At the ML-r2SCAN+rVV10 level, Pd2SnSb6 (space group R-3m) shows a bulk modulus B0 of 74 GPa. At the ML-r2SCAN meta-GGA level, the Sn_Au + Au_Sn antisite pair in BaAuSn (space group #187) (charge: 0) shows a defect formation energy E_form of a closely spaced antisite pair of 0.53 eV. According to ML-r2SCAN+rVV10 with HSE06 band edges, the cubic NaCl(100)/hexagonal GaN(0001)A heterointerface has a barrier height for holes going from the film to the substrate of -1.97 eV. At the ML-r2SCAN meta-GGA level, a (010) slab of SrZn₂(AsO₄)₂ (space group #14) (from the bulk band edges) shows a VBM depth below vacuum of 7.63 eV. At the ML model of a learned potential level, melt-quenched amorphous Si₂₅.₅Ta₄.₆La₃O₆₆.₉ shows a ρ of 3.23 g/cm³. At the ML-r2SCAN meta-GGA level, a (303̄1) slab of ZrRu₃B₂ (space group #191) shows a vacuum work function of 4.35 eV. At the ML-r2SCAN+rVV10 with HSE06 band edges level, the cubic BaZrO₃(100)/tetragonal ThOTe(001) heterointerface shows a barrier height for holes going from the film to the substrate of -0.58 eV. According to ML-r2SCAN meta-GGA, melt-quenched amorphous gallium-germanium-silicon-tellurium (23 at.% Ga, 45 at.% Ge, 15 at.% Si and 17 at.% Te) (remark: a learned potential made the glass) has a static dielectric constant of 20.1.